{"formula": "CeGa4O8H2Cl", "sg": "Cc", "xc": "ML-r²SCAN+U", "longitudinal elastic wave velocity (v_l) [km/s]": 5.57}
{"formula": "Ti5Ge2As2", "sg": "Cmce", "xc": "ML-r²SCAN", "highest plasma frequency ω_p in any direction [eV]": 1.86}
{"formula": "AlPd3Ca", "sg": "Cm", "xc": "ML-r²SCAN", "absorption cross section per unit volume of a small sphere in water from 700 to 1350 nm [μm²/μm³]": 5.81}
{"formula": "Pt5La7", "sg": "C2/m", "xc": "ML-r²SCAN", "remark": "probably metallic, and in good metals electrons carry most of the heat", "κ_ph,min [W m-1 K-1]": 0.315}
{"formula": "In3Tb10La5N15", "sg": "P3m1", "xc": "ML-r²SCAN", "imaginary part of the interband dielectric function at 2 eV": 3.86}
{"formula": "InAs/InSb0.25P0.75 interface on InAs0.5Sb0.5(001)", "xc": "ML-HSE06 + spin-orbit coupling", "estimated energy gap of InAs [eV]": 0.136}
{"formula": "La3Sc25In2As30", "sg": "P3m1", "xc": "ML-r²SCAN+rVV10", "imaginary part of the interband dielectric function at 2 eV": 13.0}
{"formula": "Fe5SiTe5", "sg": "C2/m", "xc": "ML-r²SCAN+rVV10", "imaginary part of the interband dielectric function at 3 eV": 10.6}
{"formula": "SnZnSbAs", "sg": "Cc", "case": "Zn-site Al (AlZn), at the chemical potential limit most favorable to the defect", "xc": "ML-r²SCAN+rVV10 with HSE06 band edges", "remark": "further charges may be stable", "defect formation energy ΔH_D,q (q = +1, E_F = E_V) [eV]": 0.25}
{"formula": "Ag3MnVP2O8F2", "sg": "P-1", "xc": "ML-r²SCAN+U shifted to the HSE06 gap", "α at 589 nm (direct transitions only) [per μm]": 0.0}
{"formula": "Ag2SiS3", "sg": "Cmc2_1", "xc": "ML-r²SCAN+rVV10", "electron effective mass m_n* (density of states) [m_e]": 0.258}
{"formula": "YAmV2O8", "sg": "R3m", "xc": "ML-r²SCAN shifted to the HSE06 gap", "optical birefringence at 589 nm": 0.124}